an Ag3Sn contact to Si(111) was studied in ML-r2SCAN with HSE06 band edges (remark: this method failed a lab check), where its electron barrier height equals 0.68 eV.

Within ML-r2SCAN with HSE06 band edges, a TiNi contact to β-Ga2O3(001) (remark: this method failed a lab check) is found to have an electron barrier height of -0.07 eV.

Within ML-r2SCAN with HSE06 band edges, a Nb3Sb contact to H-terminated diamond(110) (remark: this method failed a lab check) is found to have an electron barrier height of 4.91 eV.

Within ML-r2SCAN with HSE06 band edges, a Nb3Ir contact to GaN(000-1) (remark: this method failed a lab check) is found to have an electron barrier height of 0.92 eV.

a Zr2Pd contact to H-terminated diamond(111) was studied in ML-r2SCAN with HSE06 band edges (remark: this method failed a lab check), where its electron barrier height equals 4.34 eV.

a ScGa2 contact to AlGaN2(000-1) was studied in ML-r2SCAN with HSE06 band edges (remark: this method failed a lab check), where its electron barrier height equals 1.57 eV.

Within ML-r2SCAN with HSE06 band edges, a Co contact to N-terminated diamond(100) (remark: this method failed a lab check) is found to have an electron barrier height of 3.20 eV.

an ErPt3 contact to 3C-SiC(110) was studied in ML-r2SCAN with HSE06 band edges (remark: this method failed a lab check; 4f levels left out), where its electron barrier height equals 0.64 eV.

a VPt3 contact to AlGaAs2(001) was studied in ML-r2SCAN with HSE06 band edges (remark: this method failed a lab check), where its electron barrier height equals 0.96 eV.

a PdTe2 contact to 6H-SiC(000-1) was studied in ML-r2SCAN with HSE06 band edges (remark: this method failed a lab check), where its electron barrier height equals 1.30 eV.

a LaH2 contact to F-terminated diamond(110) was studied in ML-r2SCAN with HSE06 band edges (remark: this method failed a lab check), where its electron barrier height equals 0.49 eV.

Within ML-r2SCAN with HSE06 band edges, a Nb2Se3 contact to BAs(001) (remark: this method failed a lab check) is found to have an electron barrier height of 1.31 eV.

Within ML-r2SCAN with HSE06 band edges, a TaS2 contact to Si(111) (remark: this method failed a lab check) is found to have an electron barrier height of 0.22 eV.

Within ML-r2SCAN with HSE06 band edges, a La3Sn7 contact to 4H-SiC(000-1) (remark: this method failed a lab check) is found to have an electron barrier height of 2.44 eV.

an YIr contact to CdSe(0001) was studied in ML-r2SCAN with HSE06 band edges (remark: this method failed a lab check), where its electron barrier height equals -0.51 eV.

a VIr contact to InGaAs2(001) was studied in ML-r2SCAN with HSE06 band edges (remark: this method failed a lab check), where its electron barrier height equals -0.03 eV.